At the ML-r2SCAN+rVV10 level, C10H9Cl3O3 (P-1) shows a hole mass of 8 m_e. According to ML-r2SCAN+rVV10 with HSE06 band edges, the nickel bromide (0001) [R3̄m]/ZnPtF₆(011̄2) [R3̄] heterointerface, fit 2 has a valence offset (film less substrate) of 2.7 eV. At the ML-r2SCAN with HSE06 band edges level, a film of Hf₃Rh₅ on c-BN(001) (remark: this method failed a lab check) shows an electron barrier of 3.4 eV. At the ML-DFT (r2SCAN) level, cesium hexafluorotitanate (Cs₂TiF₆) (P1̄) shows an electronic permittivity by r2SCAN of 2.3.